compound	symmetry	method	real permittivity ε′ at 633 nm
CaAu2Cr2	No. 139	ML-r2SCAN	-0.3
Y2Zn3Sn	No. 69	ML-r2SCAN	-0.9
ordered Hf0.6Ti0.4Fe3	No. 140	ML-r2SCAN	-0.2
Zr4InGaAs2	P2/m	ML-r2SCAN	3.6
Na3LaSi2PdAu2	No. 119	ML-r2SCAN	2.0
Sc5Zr3Co8	No. 166	ML-r2SCAN	9.7
Sc3SbS	No. 62	ML-r2SCAN+rVV10	0.8
ThOs2Ge2	No. 139	ML-r2SCAN	8.6
Mg3Zr6Co6Ni2Ge3Pd	P1	ML-r2SCAN	8.7
La3MnSi5	No. 43	ML-r2SCAN	5.5
LiZr2S3	No. 194	ML-r2SCAN	2.8
Ta2IrAl3	No. 123	ML-r2SCAN	-1.6
Ca4Cd2Cu2Sn3Au4	Cmcm	ML-r2SCAN	-2.2
Sc8S3	No. 166	ML-r2SCAN+rVV10	-0.9
Ba3Mg4In2Ga2Au11	No. 44	ML-r2SCAN	-11.0
Zr4AuSb	No. 12	ML-r2SCAN	0.3
UNi2Rh2	No. 139	ML-r2SCAN	-4.1
Pd2RuSe6	No. 12	ML-r2SCAN+rVV10	6.7
V2In2Fe4Si3Ir11	No. 156	ML-r2SCAN	6.5
Ta2CuSe6	P3m1	ML-r2SCAN+rVV10	5.3
LaZn2Si2Ni9	No. 31	ML-r2SCAN	-7.6
Sc12TaMo2N15	No. 12	ML-r2SCAN	0.3
Ca2YZr4Bi6As	No. 107	ML-r2SCAN	7.1
Li3Ta2Ge3	P63/mcm	ML-r2SCAN	7.3